Q: What does ML-r2SCAN meta-GGA give for ordered SrZr0.5Ti0.5O3 (P4mm)?
A: The piezoelectric stress coefficient e33 maximized over crystal orientation is 3.12 C m⁻².

Task: estimate the ML-r2SCAN+U and HSE06 result for BeFeO5P (Cc).
Answer: piezoelectric stress coefficient e33 maximized over crystal orientation 1.01 C m⁻²

Q: What does ML-r2SCAN meta-GGA give for MoZn2SrN4 (Pmn21)?
A: The piezoelectric stress coefficient e33 maximized over crystal orientation is 0.56 C m⁻².

Task: estimate the ML-r2SCAN meta-GGA result for MoLi3O3F3 (R3).
Answer: piezoelectric stress coefficient e33 maximized over crystal orientation 0.87 C m⁻²

Task: estimate the ML-r2SCAN meta-GGA result for Ga2ZnGeAs4 (I-42m).
Answer: piezoelectric stress coefficient e33 maximized over crystal orientation 0.20 C m⁻²

Task: estimate the ML-r2SCAN+U and PBEsol+U result for MnCo3Se4 (P-43m).
Answer: piezoelectric stress coefficient e33 maximized over crystal orientation 0.25 C m⁻²

Q: What does ML-r2SCAN meta-GGA give for SrHg3Si4O12 (C2)?
A: The piezoelectric stress coefficient e33 maximized over crystal orientation is 0.33 C m⁻².

Q: What does ML-r2SCAN+rVV10 and HSE06 give for MnGaAlS4 (Pmc21)?
A: The piezoelectric stress coefficient e33 maximized over crystal orientation is 0.19 C m⁻².

Q: What does ML-r2SCAN meta-GGA give for Mo3Be7Mg9C2N14 (P1)?
A: The piezoelectric stress coefficient e33 maximized over crystal orientation is 0.94 C m⁻².

Q: What does ML-r2SCAN meta-GGA give for Nb2Ir2GaSb (I-42d)?
A: The piezoelectric stress coefficient e33 maximized over crystal orientation is 0.62 C m⁻².

Task: estimate the ML-r2SCAN meta-GGA result for ZnCd2Te3 (Imm2).
Answer: piezoelectric stress coefficient e33 maximized over crystal orientation 0.06 C m⁻²

Q: What does ML-r2SCAN meta-GGA give for HfPtO4 (I41md)?
A: The piezoelectric stress coefficient e33 maximized over crystal orientation is 0.22 C m⁻².

Q: What does ML-r2SCAN+U and HSE06 give for FeGaAl4P6O24 (P63)?
A: The piezoelectric stress coefficient e33 maximized over crystal orientation is 0.13 C m⁻².

Task: estimate the ML-r2SCAN+rVV10 and r2SCAN result for BiAl2Mg2SrP (Fdd2).
Answer: piezoelectric stress coefficient e33 maximized over crystal orientation 0.28 C m⁻²

Q: What does ML-r2SCAN meta-GGA give for ScAuPb (F-43m)?
A: The piezoelectric stress coefficient e33 maximized over crystal orientation is 0.20 C m⁻².

Q: What does ML-r2SCAN meta-GGA give for WBe2CaN4 (Pmn21)?
A: The piezoelectric stress coefficient e33 maximized over crystal orientation is 0.83 C m⁻².